{"compound": "cadmium sulfide Cd4S7", "space_group": "R3", "system": "S vacancy (V_S) diffusion, ion charge: -2, path: the easiest", "method": "ML-r²SCAN+rVV10 on a learned potential's paths", "migration barrier [eV]": 0.96}
{"compound": "barium cadmium oxide BaCdO2", "space_group": "P4/mmm", "system": "O vacancy (V_O) diffusion, path: the easiest", "method": "ML-r²SCAN on a learned potential's paths", "migration barrier [eV]": 0.54}
{"compound": "ScPt2In", "space_group": "Fm-3m", "system": "Pt migration by the vacancy mechanism, path: the easiest", "method": "ML-r²SCAN on a learned potential's paths", "migration barrier [eV]": 1.01}
{"compound": "niobium sulfide NbS2", "space_group": "P6222", "system": "S vacancy (V_S) diffusion, path: the easiest", "method": "ML-r²SCAN on a learned potential's paths", "migration barrier [eV]": 1.04}
{"compound": "PdMn2O(BO3)2", "space_group": "R-3c", "system": "Pd vacancy (V_Pd) diffusion, ion charge: 2, path: the easiest", "method": "ML-r²SCAN on a learned potential's paths", "migration barrier [eV]": 2.45}
{"compound": "Bi2OS2", "space_group": "P4/nmm", "system": "O vacancy (V_O) diffusion, ion charge: -2, path: the easiest", "method": "ML-HSE06 on a learned potential's paths", "migration barrier [eV]": 0.43}
{"compound": "ordered Mg0.25Cd0.75Te", "space_group": "P-43m", "system": "interstitial Mg diffusion, ion charge: 2, path: the easiest", "method": "ML-r²SCAN+rVV10 on a learned potential's paths", "migration barrier [eV]": 0.71}
{"compound": "calcium mercury oxide CaHg2O2", "space_group": "Cmc21", "system": "Ca vacancy (V_Ca) diffusion, ion charge: 2, path: the easiest", "method": "ML-HSE06 on a learned potential's paths", "migration barrier [eV]": 1.49}
{"compound": "Ca2TiO4", "space_group": "I41/acd", "system": "Ca migration by the interstitial mechanism, charge: 2, path: the easiest", "method": "ML-r²SCAN+U on a learned potential's paths", "migration barrier [eV]": 0.38}
{"compound": "Al-Co compound Al3Co", "space_group": "I-42d", "system": "interstitial Al diffusion, path: the easiest", "method": "ML-r²SCAN on a learned potential's paths", "migration barrier [eV]": 0.41}
{"compound": "CuWO4", "space_group": "P2/c", "system": "O migration by the vacancy mechanism, charge: -2, path: the easiest", "method": "ML-r²SCAN on a learned potential's paths", "migration barrier [eV]": 1.03}
{"compound": "lead copper oxide PbCu2O2", "space_group": "I41/amd", "system": "Cu vacancy (V_Cu) diffusion, ion charge: 1, path: the easiest", "method": "ML-HSE06 on a learned potential's paths", "migration barrier [eV]": 0.74}
{"compound": "copper tin antimonide Cu2SnSb2", "space_group": "P63/mmc", "system": "Sn vacancy (V_Sn) diffusion, path: the easiest", "method": "ML-r²SCAN on a learned potential's paths", "migration barrier [eV]": 1.08}
{"compound": "ordered Hg0.5Zn0.5Se", "space_group": "P-4m2", "system": "Se vacancy (V_Se) diffusion, ion charge: -2, path: the easiest", "method": "ML-r²SCAN+rVV10 on a learned potential's paths", "migration barrier [eV]": 0.94}
{"compound": "Na2AgAsS4", "space_group": "I-4", "system": "interstitial As diffusion, ion charge: 2, path: the easiest", "method": "ML-HSE06 on a learned potential's paths", "migration barrier [eV]": 0.51}
{"compound": "yttrium telluride Y2Te7", "space_group": "Cmcm", "system": "Te vacancy (V_Te) diffusion, path: the easiest", "method": "ML-r²SCAN on a learned potential's paths", "migration barrier [eV]": 0.59}
{"compound": "lutetium niobium sulfide LuNbS4", "space_group": "C2/c", "system": "S vacancy (V_S) diffusion, ion charge: -2, path: the easiest", "method": "ML-r²SCAN on a learned potential's paths", "migration barrier [eV]": 1.05}
{"compound": "copper gallium oxide CuGaO2", "space_group": "R-3m", "system": "Cu vacancy (V_Cu) diffusion, ion charge: 1, path: the easiest", "method": "ML-HSE06 on a learned potential's paths", "migration barrier [eV]": 0.95}
{"compound": "lanthanum aluminum vanadium germanide La3Al14V4Ge12", "space_group": "Cmcm", "system": "Al vacancy (Vac_Al) diffusion, path: the easiest", "method": "ML-r²SCAN on a learned potential's paths", "migration barrier [eV]": 0.90}
{"compound": "Mg-Zr-Co compound Mg10Zr5Co9", "space_group": "Cm", "system": "Zr vacancy (V_Zr) diffusion, path: the easiest", "method": "ML-r²SCAN on a learned potential's paths", "migration barrier [eV]": 1.30}
{"compound": "BaPtO3", "space_group": "R-3m", "system": "O migration by the vacancy mechanism, path: the easiest", "method": "ML-r²SCAN on a learned potential's paths", "migration barrier [eV]": 1.52}
{"compound": "lanthanum rhenium oxide La3Re2O10", "space_group": "C2/m", "system": "O vacancy (V_O) diffusion, ion charge: -2, path: the easiest", "method": "ML-r²SCAN on a learned potential's paths", "migration barrier [eV]": 0.70}
{"compound": "ordered Hg0.5Zn0.5Te", "space_group": "P-4m2", "system": "interstitial Zn diffusion, ion charge: 2, path: the easiest", "method": "ML-r²SCAN+rVV10 on a learned potential's paths", "migration barrier [eV]": 0.58}
{"compound": "Sr3CdO4", "space_group": "I-43m", "system": "O migration by the vacancy mechanism, charge: -2, path: the easiest", "method": "ML-HSE06 on a learned potential's paths", "migration barrier [eV]": 1.13}
{"compound": "hafnium cadmium phosphide HfCdP2", "space_group": "P3m1", "system": "Hf vacancy (V_Hf) diffusion, ion charge: 3, path: the easiest", "method": "ML-r²SCAN on a learned potential's paths", "migration barrier [eV]": 1.87}
{"compound": "Ba3CuSb2O9", "space_group": "Cc", "system": "Sb migration by the interstitial mechanism, charge: 2, path: the easiest", "method": "ML-r²SCAN+U on a learned potential's paths", "migration barrier [eV]": 0.94}
{"compound": "InSb3(PO4)6", "space_group": "Pc", "system": "O vacancy (V_O) diffusion, ion charge: -2, path: the easiest", "method": "ML-HSE06 on a learned potential's paths", "migration barrier [eV]": 1.07}
{"compound": "AlGaSiAs3", "space_group": "Cmc21", "system": "Al vacancy (V_Al) diffusion, ion charge: 3, path: the easiest", "method": "ML-HSE06 on a learned potential's paths", "migration barrier [eV]": 1.58}
{"compound": "CoPdPt3", "space_group": "C2/m", "system": "Co migration by the vacancy mechanism, path: the easiest", "method": "ML-r²SCAN on a learned potential's paths", "migration barrier [eV]": 1.28}
{"compound": "MgPdCuGe", "space_group": "F-43m", "system": "Ge migration by the vacancy mechanism, path: the easiest", "method": "ML-r²SCAN on a learned potential's paths", "migration barrier [eV]": 0.56}
{"compound": "yttrium thorium oxide Y4Th3O12", "space_group": "P-1", "system": "Y vacancy (V_Y) diffusion, ion charge: 3, path: the easiest", "method": "ML-r²SCAN on a learned potential's paths", "migration barrier [eV]": 2.85}
{"compound": "strontium copper germanide SrCuGe", "space_group": "P63/mmc", "system": "Ge vacancy (V_Ge) diffusion, path: the easiest", "method": "ML-r²SCAN on a learned potential's paths", "migration barrier [eV]": 1.35}